Estimated by a model fitted to DFT

ML-predicted r2SCAN+rVV10 run on cubic CdS(110) with a Hf(101̄0) overlayer (remark: this method failed a lab check: work of separation) finished: work of interfacial separation = 2.44 J m⁻²
ML-predicted r2SCAN+rVV10 run on Pm-3m ScRh3(100) on I4/mmm Pt2Si(112) finished: work of interfacial separation = 3.91 J m⁻²
ML-predicted r2SCAN+rVV10 run on Ag₂GeS₃(100) with a wurtzite CuI(101̄0) overlayer finished: work of interfacial separation = 0.32 J m⁻²
ML-predicted r2SCAN+rVV10 run on Fm-3m Rh(110) on Fd-3m LaRh2(100) finished: work of interfacial separation = 4.02 J m⁻²
ML-predicted r2SCAN+rVV10 run on Ir(111) on B-terminated rhombohedral MoB2-type MoB₂(0001) (remark: this method has passed no lab check, and failed one on pairs that react) finished: work of separation (WoS) = 4.09 J m⁻²
ML-predicted r2SCAN+rVV10 run on Cmcm TiSi2(010) on Pnma Sb2S3(100) (remark: this method failed a lab check: work of separation) finished: work of interfacial separation = 1.65 J m⁻²
ML-predicted r2SCAN+rVV10 run on body-centered cubic W(111) with a Pd₃Te₂(110) overlayer finished: work of interfacial separation = 3.85 J m⁻²
ML-predicted r2SCAN+rVV10 run on LaMg₂(100) with a TaN(101̄0) (P6̄m2) overlayer finished: work of interfacial separation = 2.18 J m⁻²
ML-predicted r2SCAN+rVV10 run on Pmmn Cu3Sn(021) on P-3m1 Ni2In3(10-10) finished: work of interfacial separation = 2.57 J m⁻²
ML-predicted r2SCAN+rVV10 run on Sr₄As₂O(001) with a PtTe₂(0001) overlayer (remark: this method failed a lab check: work of separation) finished: work of interfacial separation = 0.64 J m⁻²
ML-predicted r2SCAN+rVV10 run on AuSn(0001) with a LaGa₂(0001) overlayer finished: work of interfacial separation = 3.1 J m⁻²
ML-predicted r2SCAN+rVV10 run on Li(100) with an Ag(100) overlayer finished: work of interfacial separation = 1.79 J m⁻²
ML-predicted r2SCAN+rVV10 run on Nb₅Se₄(100) with a Pd₂Si(101̄0) overlayer finished: work of interfacial separation = 1.07 J m⁻²
ML-predicted r2SCAN+rVV10 run on I4/mcm W5Si3(110) on I4/mmm In(110) finished: work of interfacial separation = 2.38 J m⁻²
ML-predicted r2SCAN+rVV10 run on Pd₄S(001) with a Nb₂GaC(0001) overlayer finished: work of interfacial separation = 4.78 J m⁻²
ML-predicted r2SCAN+rVV10 run on Fm-3m Xe(100) on F-43m CdS(110) finished: work of interfacial separation = 0.15 J m⁻²
ML-predicted r2SCAN+rVV10 run on Os(101̄1) with a SrSn(111) overlayer finished: work of interfacial separation = 3.02 J m⁻²
ML-predicted r2SCAN+rVV10 run on TmMg(110) with a ScB₁₂(110) overlayer finished: work of interfacial separation = 4.07 J m⁻²
ML-predicted r2SCAN+rVV10 run on ScAl₃(100) with a PtCoO₂(0001) overlayer finished: work of interfacial separation = 6.44 J m⁻²
ML-predicted r2SCAN+rVV10 run on Nb₃S₄(101̄0) with a V₅Si₃(101) overlayer finished: work of interfacial separation = 2.58 J m⁻²
ML-predicted r2SCAN+rVV10 run on BaAgP(101̄0) with a HfMo₂(110) overlayer (remark: this method failed a lab check: work of separation) finished: work of interfacial separation = 2.28 J m⁻²
ML-predicted r2SCAN+rVV10 run on A15 W(111) with a Tm(0001) overlayer finished: work of interfacial separation = 4.2 J m⁻²
ML-predicted r2SCAN+rVV10 run on LiPd(101̄1) with a ZrPtGe(100) overlayer finished: work of interfacial separation = 2.9 J m⁻²
ML-predicted r2SCAN+rVV10 run on BaSiO₃(001) with a Tl(101̄0) overlayer (remark: this method failed a lab check: work of separation) finished: work of interfacial separation = 0.5 J m⁻²
ML-predicted r2SCAN+rVV10 run on Os(0001) with a TaB₂(101̄1) overlayer finished: work of interfacial separation = 4.13 J m⁻²
ML-predicted r2SCAN+rVV10 run on R-3m RbYS2(11-20) on R-3m KDyS2(0001) finished: work of interfacial separation = 0.41 J m⁻²
ML-predicted r2SCAN+rVV10 run on Ba₂PCl(0001) with a ZrPtGe(001) overlayer (remark: this method failed a lab check: work of separation) finished: work of interfacial separation = 0.82 J m⁻²
ML-predicted r2SCAN+rVV10 run on LaNi₂(111) with a HoTl(111) overlayer finished: work of interfacial separation = 2.61 J m⁻²
ML-predicted r2SCAN+rVV10 run on Pm-3m LaMg(111) on P63/mmc LiNbO2(0001) (remark: this method failed a lab check: work of separation) finished: work of interfacial separation = 1.48 J m⁻²
ML-predicted r2SCAN+rVV10 run on P-3m1 Mg3Sb2(01-11) on R-3m KNdTe2(10-11) finished: work of interfacial separation = 0.68 J m⁻²
ML-predicted r2SCAN+rVV10 run on KNO₃(112̄0) with a NiBr₂(0001) overlayer finished: work of interfacial separation = 0.22 J m⁻²
ML-predicted r2SCAN+rVV10 run on Ba₂PbO₄(001) with a Cu(110) overlayer (remark: this method failed a lab check: work of separation) finished: work of interfacial separation = 1.36 J m⁻²